Calculated results with some random noise added

Task: estimate the approximate HSE06 result for one C atom in an interstitial position directly beside substitutional Sc on the Si site in 4H-SiC.
Answer: transition level above valence band (-1/-2) 2.63 eV

Task: estimate the approximate HSE06 result for a complex of carbon on the nitrogen site and hafnium at an aluminum site in wurtzite AlN.
Answer: transition level above valence band (+3/+1) 0.08 eV

Task: estimate the approximate HSE06 result for substitutional niobium on the hafnium sublattice in monoclinic HfO2 (P21/c).
Answer: ε(+1/0) referenced to the valence band edge 3.87 eV

Q: What does approximate HSE06 give for F on O's site next to Ge on Zr's site in monoclinic ZrO2 (P21/c)?
A: The +1/-1 thermodynamic level (from VBM) is 3.01 eV.

Task: estimate the approximate HSE06 result for Re at a site normally held by W adjacent to the V_W defect in bulk 2H-WS2 (remark: Re_W–v_W(-3) may not be converged).
Answer: transition level above valence band (-2/-3) 1.2 eV

Task: estimate the approximate HSE06 result for one Al atom in place of a host Ti atom next to a single O vacancy in rutile TiO2 (remark: sensitive to the host's soft mode).
Answer: thermodynamic +1/0 level above the valence band 3.32 eV

Task: estimate the approximate HSE06 result for the Ag-on-Cd substitution in the first coordination shell of the P-on-Te substitution in zinc-blende CdTe (remark: the host may rearrange around Ag_Cd–P_Te(0)).
Answer: transition level above valence band (0/-1) 0.97 eV

Task: estimate the approximate HSE06 result for the Ca_Ga-F_N complex in wurtzite GaN (P63mc).
Answer: thermodynamic charge transition level (+1/-1) from the valence band 2.96 eV

Q: What does approximate HSE06 give for F on O's site next to Zn on In's site in c-In2O3?
A: The position of the +1/0 level above the VBM is 0.96 eV.

Task: estimate the approximate HSE06 result for Al on La's site next to Ge on La's site in hexagonal La2O3.
Answer: position of the -1/-3 level above the VBM 4.82 eV

Task: estimate the approximate HSE06 result for an empty Y lattice site and the F_O substitutional defect side by side in bixbyite Y2O3 (remark: at or just beyond a band edge in HSE06).
Answer: -2/-4 charge-state transition energy above the VBM 5.76 eV

Task: estimate the approximate HSE06 result for the nearest-neighbour pair of one Li atom in place of a host Ga atom and Li on the Ga sublattice in monoclinic Ga2O3 (remark: the host may rearrange around Li_Ga–Li_Ga(+1)).
Answer: transition level above valence band (+1/0) 1.41 eV

Q: What does approximate HSE06 give for a C_O substitution next to a Li_i interstitial in α-quartz SiO2 (P3221) (remark: C_O–Li_i(+1) is lower with its parts further apart)?
A: The E(+1/0) − E_VBM is 3.17 eV.

Task: estimate the approximate HSE06 result for the 1NN complex of one Ca atom in place of a host Al atom with the Ge-on-Al substitution in α-Al2O3 (R-3c) (remark: some electrons of Ca_Al–Ge_Al(-3) may be the host's own; some electrons of Ca_Al–Ge_Al(-4) may be the host's own).
Answer: position of the -3/-4 level above the VBM 7.75 eV

Task: estimate the approximate HSE06 result for a complex of O at a site normally held by N and Si substituting for N at nearest-neighbour separation in β-Si3N4.
Answer: energy of the +2/0 transition above the valence band top 2.11 eV

Q: What does approximate HSE06 give for substitutional C on the O site next to N substituting for O in Hf0.5Zr0.5O2 in hafnia's polar orthorhombic form, with Hf and Zr in alternate (001) planes (remark: a level of C_O–N_O may be missing)?
A: The ε(-1/-3) − E_V is 3.59 eV.

Task: estimate the approximate HSE06 result for interstitial F in InGaZnO4 (P2/m) (an ordered alloy) (remark: F_i(+1) can rearrange into a lower defect; F_i can rearrange into a lower defect).
Answer: transition level above valence band (+2/+1) 0.12 eV

Task: estimate the approximate HSE06 result for aluminum in place of one boron atom paired with a beryllium atom occupying a boron site in hexagonal BN.
Answer: transition level above valence band (+1/0) 0.16 eV

Task: estimate the approximate HSE06 result for a nearest-neighbor pair of yttrium in place of one germanium atom and substitutional fluorine on the oxygen sublattice in quartz-type GeO2.
Answer: transition level above valence band (0/-2) 4.94 eV

Task: estimate the approximate HSE06 result for the nearest-neighbour configuration of the V_F defect and the H_i defect in CaF2 (Fm-3m) (remark: the atom fills the vacancy; at or just beyond a band edge in HSE06).
Answer: ε(0/-2) − E_V 9.17 eV

Q: What does approximate HSE06 give for the 1NN complex of the Al_Si substitutional defect with Si at a site normally held by Hf in HfSiO4 (I41/amd) (remark: Al_Si–Si_Hf(+1) can rearrange into a lower defect; Al_Si–Si_Hf can rearrange into a lower defect; the host may rearrange around Al_Si–Si_Hf(+1); the host may rearrange around Al_Si–Si_Hf(+2))?
A: The +2/+1 charge-state transition energy above the VBM is -0.22 eV.

Task: estimate the approximate HSE06 result for a Zr_Sc substitution beside substitutional F on the O sublattice in cubic Sc2O3.
Answer: transition level above valence band (+1/0) 4.32 eV

Task: estimate the approximate HSE06 result for Cd in place of one Ga atom next to a P vacancy in zinc-blende GaP.
Answer: transition level above valence band (-1/-2) 1.45 eV

Task: estimate the approximate HSE06 result for a missing Si atom in orthorhombic Si2N2O (remark: a lower state of v_Si(+1) may be missing; v_Si can rearrange into a lower defect).
Answer: thermodynamic +1/0 level above the valence band 1.59 eV

Task: estimate the approximate HSE06 result for Al at a site normally held by Si directly beside a vacancy left by a missing Si atom in silicon (remark: at or just beyond a band edge in HSE06).
Answer: transition level above valence band (-2/-3) 1.13 eV

Task: estimate the approximate HSE06 result for a complex of a Mg_C substitution and a vacant C site in diamond (remark: Mg_C–v_C(-3) may not be converged; Mg_C–v_C(-4) may not be converged).
Answer: energy of the -3/-4 transition above the valence band top 6.03 eV

Task: estimate the approximate HSE06 result for a F_i interstitial beside a vacancy on the Ge site in SiGe, ordered as zinc blende (the real alloy is random) (remark: v_Ge–F_i can rearrange into a lower defect).
Answer: location of ε(-1/-2) above the valence band edge 0.67 eV

Q: What does approximate HSE06 give for a complex of a missing selenium atom and a H_i interstitial in zinc-blende ZnSe (remark: at or just beyond a band edge in HSE06)?
A: The thermodynamic charge transition level (+3/+1) from the valence band is -0.12 eV.

Q: What does approximate HSE06 give for a hydrogen atom at an interstitial site in ZB InP?
A: The energy of the +1/-1 transition above the valence band top is 1.47 eV.

Q: What does approximate HSE06 give for a nearest-neighbor pair of substitutional Sr on the La sublattice and Hf on the Al site in rhombohedral LaAlO3 (R-3c)?
A: The +1/0 level, VBM-referenced is 0.11 eV.